Th6Sc3Ta5V10 (space group I4/mcm), neutral Th vacancy, Th-rich
functional: ML-r2SCAN
defect formation enthalpy ΔHf: 2.6 eV